About these data: all values are estimated by a machine-learned model of the named method and are neither calculated nor measured. Some random noise has been added.

Applied to Al(111) in contact with V-ended aluminium diboride-type VB2(0001) across an interface containing 1.1e15 atoms/cm² of F (remark: this method has passed no lab check, and failed one on pairs that react), ML-estimated r2SCAN+rVV10 gives the relaxed work of separation (cost per unit area of detaching the film, with the impurity on the more favourable face) as about 0.8 J/m2.
At the ML-estimated r2SCAN+rVV10 level, the interfacial work of separation for an overlayer of Y(0001) on HfC(001) (rock salt structure) with an amount of P equivalent to 0.44 ML at the buried interface (remark: this method has passed no lab check, and failed one on pairs that react) is 2.4 J/m².
System: the Ba(110)/bixbyite-type Sc2O3(110) junction incorporating a sheet density of 6.6e14 O atoms per cm² (remark: this method failed a lab check: a work of adhesion's change between two substrates); functional: ML-estimated r2SCAN+rVV10; work of adhesion (energy per area to part the interface into relaxed surfaces, leaving the impurity where the energy is lower): about 1.0 J/m2.
For the relaxed separation work for the interface between Cu(001) and Ti-ended TiB2(0001) (aluminium diboride structure) containing C impurities at 1.0e15 cm⁻² (remark: this method has passed no lab check, and failed one on pairs that react), the ML-estimated r2SCAN+rVV10 value is 3.49 J/m².
In ML-estimated r2SCAN+rVV10, the work of separation (relaxed, with the impurity staying on whichever surface gives the lower energy) associated with a film of Li(110) on wurtzite-type ZnO(10-10) with 6.0 atoms of Cr per square nanometre at the interface (remark: this method failed a lab check: a work of adhesion's change between two substrates) is 2.03 J/m2.
With the ML-estimated r2SCAN+rVV10 functional, the work of separation (relaxed, with the impurity staying on whichever surface gives the lower energy) for Bi(0001) bonded to N-ended tungsten carbide-type TaN(10-12) with F at an areal density of 5.8 nm^-2 in between (remark: this method has passed no lab check, and failed one on pairs that react) works out to 0.29 J/m².
In the case of the NiAl(110)/B-ended aluminium diboride-type ZrB2(0001) boundary decorated with 1.0e15 atoms/cm² of Al (remark: not checked against measurements), the impurity-modified work of separation from ML-estimated r2SCAN is about 3.09 J/m2.
The ML-estimated r2SCAN number for the relaxed film-substrate work of separation of a film of Cr(110) on TiN(110) (rock salt structure) with Zr at 6.6 atoms per nm² at the interface (remark: not checked against measurements) is 3.2 J/m².
If you need the work of adhesion (energy per area to part the interface into relaxed surfaces, leaving the impurity where the energy is lower) for SnO2(101) (rutile structure) coated with Pt(111), with O impurities at 3.7e14 cm⁻² at the boundary (remark: this method failed a lab check: a work of adhesion's change between two substrates), ML-estimated r2SCAN+rVV10 gives 1.2 J/m2.
Checked the ML-estimated r2SCAN relaxed separation work (lower of the values for leaving the impurity on the film or on the substrate) for Re(0001) on ζ-Fe2N-type Mo2C(111) with B at an areal density of 10.2 nm^-2 trapped beneath the film (remark: not checked against measurements) and got 4.1 J/m2.
For the relaxed separation work of Pt(001) on ZrO2(001) (tetragonal zirconia structure) with 0.12 ML of O between them (remark: this method failed a lab check: a work of adhesion's change between two substrates), ML-estimated r2SCAN+rVV10 yields about 1.6 J/m2.
For a layer of Ni(111) on a substrate of WO3(010) (monoclinic tungsten trioxide structure) with 0.33 ML of H sandwiched between them (remark: this method failed a lab check: a work of adhesion's change between two substrates), the relaxed separation energy per unit area expected from ML-estimated r2SCAN+rVV10 is 0.8 J/m2.
